Estimates, from a fitted model

ML-estimated Debye temperature θ_D [K]
Pt0.89Ir0.11, 240
Ca4Al8Si15, 460
DyRuZr, 230
Cr0.89Ru0.11, 540
La11Yb9Pt4, 140
DyTa6Ge6, 370
CsCo2P2, 300
Zr5CeB2, 300
YW6Sn6, 340
CeBPO0.93F0.07, 380
CeRu2O2, 360
Mn3Ge2Se6, 200
P6_3/mmc Dy2Ga, 230
PrCoSn3, 250
Ti2Te3, 230
TaSe4N, 180
CoH7SO8, 410
Fm-3m RuH8O8, 310
Sr8Ga13.72Si32.28, 370
SrSm, 150
MnSiIr2, 290
GaC2, 390
BaBi2Au2, 130
Si3NiHg2, 270
SmFe4B, 410
ZrPtI, 170
Os2NiSb, 300
NbDyTa, 170
Li(FeSb3)4, 300
NaVNiO4, 490
Ce5Si4, 250
YbAgLi4, 210